compound	space group	case	functional	lattice thermal conductivity κ$_{pure}$ of isotopically pure material [W m⁻¹ K⁻¹]
RbPu2F7	Cmmm	at 300 K	ML-r2SCAN	1.42